Estimates, from a fitted model

For each compound: ML-estimated Debye characteristic temperature [kelvin]; ML-estimated shear modulus [GPa]; ML-estimated total thermal conductivity [W/(cm K)]; ML-estimated bulk modulus [GPa]
Pb0.2Sn0.8Se0.3Te0.7 | 194, 22.3, 0.0099, 43
HgRu2 | 281, 71, 0.266, 190
Mg15Al5Ge2 | 375, 24.3, 0.322, 49
Al9 Ho11 Ni4 | 285, 40.3, 0.133, 73
In1 Mn2 Y1 | 290, 43.0, 0.060, 70
Mg1 O1 P1 Sc1 | 558, 66, 0.055, 110
Sr1 Te2 | 197, 20.1, 0.0142, 36
Ba0.42Ni4Sb8.39Sn3.61 | 264, 43.1, 0.167, 76
As0.98P0.02F5 | 171, 5.4, 0.0177, 8
Fe1 Pt2 Te2 | 182, 26.8, 0.094, 71
SrZnAsF | 323, 34.0, 0.0232, 62
Bi2 La1 Ni2 | 191, 27.8, 0.114, 79
Ir1 La1 Mg2 (Pnma, No. 62) | 221, 24.9, 0.123, 68
Pt1 Si3 Y2 | 382, 67, 0.148, 110
Co1.54Fe0.46CrGa (F-43m, No. 216) | 392, 69, 0.061, 190
Cu0.8Li1.2Pd3B | 256, 39.5, 0.398, 130
Fe2 O7 W2 | 410, 64, 0.0372, 150
Pb2 Pt3 (P6_3/mmc, No. 194) | 189, 39.8, 0.111, 130
K3Au2Br9 | 119, 5.6, 0.00468, 13
Ca1 Cu2 Se4 Sn1 | 211, 17.2, 0.0115, 45
CCr2PrSi | 446, 83, 0.064, 130
Fe2 Nd1 Pd1 | 235, 31.9, 0.104, 100
K2I2Cl3 | 132, 4.83, 0.0061, 11
H18 Mn5 O30 P6 | 441, 26.1, 0.0183, 50
Ge1 Li1 Si2 | 446, 39.0, 0.108, 66
Cd3 Cu4 Tl1 Tm3 Zr1 | 240, 39.8, 0.222, 90
Mn2P2Zn | 355, 41.6, 0.0479, 70
Ga1 Ir1 Ti1 | 299, 61, 0.066, 190
Ga1 In1 Te4 Zn1 | 197, 19.1, 0.0205, 33
V2N | 675, 139, 0.316, 260
P12 Rh19 Sr5 | 343, 70, 0.155, 140